Estimated by a model fitted to DFT

{"compound": "ordered Hf0.5Zr0.5O2", "space_group": "No. 7", "system": "H(i)–B(Hf), long-range-ordered alloy", "method": "ML-estimated hybrid DFT (HSE06)", "remark": "shallow levels aren't counted", "E(0/+) - E_VBM [eV]": 0.77}
{"compound": "GaN", "system": "Ga(i)–Fe(Ga)", "method": "estimated hybrid DFT (HSE06)", "pairing energy (energy cost of separating the pair) for neutral defects [eV]": 2.39}
{"compound": "Si", "system": "Na(i)–Ag(Si)", "method": "estimated hybrid DFT (HSE06)", "pairing energy (energy cost of separating the pair) for Ag(Si) (q = -2) + Na(i) (q = +1) + e⁻ → (Ag(Si)-Na(i)) (q = -2) [eV]": 1.14}
{"compound": "alpha-SnO", "space_group": "No. 129", "system": "Hf(Sn)–C(O)", "method": "ML-estimated hybrid DFT (HSE06)", "pairing energy (energy cost of separating the pair) for C(O) (q = +4) + Hf(Sn) (q = 0) → (C(O)-Hf(Sn)) (q = +4) [eV]": 0.33}